monolayer GeSe/Hf(0001); ML-r2SCAN+rVV10 with HSE06 band edges (remark: this method failed a lab check); electron barrier: 1.15 eV
Cs6CdS4 (space group P63mc), (10-11) slab, from the bulk band edges; ML-HSE06; ionization potential: 3.26 eV
AlAg2F6 (space group P-1); ML-HSE06; electronic permittivity: 3.58
P63/mmc NbSe2(0001) on Fm-3m GeTe(100), fit 2; ML-r2SCAN+rVV10 (remark: this method failed a lab check); work of separation: 0.44 J/m²
Y5Cu3NiSnTe9 (space group P-43m); ML-HSE06; predicted band gap: 0.59 eV
Yb2WO6 (space group P2/c); ML-r2SCAN and HSE06; electronic permittivity: 4.32
CsCuS3 (space group C2/c), (511) surface, from the bulk band edges; ML-r2SCAN+rVV10; ionization potential: 4.23 eV
Pnma SnS(100) on I4/mcm AgAuF4(100); ML-r2SCAN+rVV10 (remark: this method failed a lab check); work of separation: 0.92 J/m²
Y4CrMo7N12 (space group P2/m); ML-r2SCAN (remark: without LO-TO splitting); highest zone-center phonon frequency: 692 cm⁻¹
Y2AlThN4H (space group I4/mcm), Cd_i; an ML model of the study of a defect (r2SCAN, against HSE06's band edges) (remark: further charges may be stable); defect's formation energy in mid-gap, under the growth that favours it: 5.24 eV
a-(La2O3)0.344(TiO2)0.473(Nb2O5)0.183; ML-r2SCAN with HSE06's shift (remark: a learned potential made the glass; this method failed a lab check); predicted Tauc gap: 4.52 eV
Mg3Te2CS (space group C2); ML-HSE06; predicted band gap: 1.87 eV
SrAg2O2 (space group I41/amd); ML-r2SCAN+rVV10; bulk modulus: 82 GPa
Fm-3m AgCl(110) on R-3m GeSb2Te4(0001); ML-r2SCAN+rVV10 with HSE06 band edges; valence offset (film less substrate): -1.04 eV
LiMg2TiO4 (space group C2/m), V_O^0, O-rich; ML-r2SCAN+U; formation energy: 6.71 eV
a-Si0.91Sr0.06La0.03O1.65N0.18; an ML model of a learned potential; density: 2.59 g/cm³
a-Sb2Te33Se65 (at.%); ML-r2SCAN with HSE06's shift (remark: a learned potential made the glass; this method failed a lab check); predicted Tauc gap: 0.84 eV
Y4MgMnAl12Fe (space group R3m); ML-r2SCAN; plasma frequency: 2.44 eV
Al2Si4Pd (space group Immm); ML-r2SCAN; plasma frequency: 3.86 eV
Fe53Ga25Mo11B11 metallic glass (at.%); ML-r2SCAN (remark: a learned potential made the glass; the modulus is about 15% above a fully relaxed glass's); Young's modulus: 132 GPa
double-layer RuOCl2; ML-r2SCAN+rVV10 (remark: this method failed a lab check); work of separation: 0.270 J/m²
KCOF3 (space group P21/c); ML-DD-RSH-CAM with spin-orbit coupling; predicted band gap: 11.26 eV
Y4ZrO4Se4 (space group C2/m); ML-r2SCAN; bulk modulus: 88 GPa
Al10Si2O19 (space group Cmc21); ML-HSE06; predicted band gap: 5.69 eV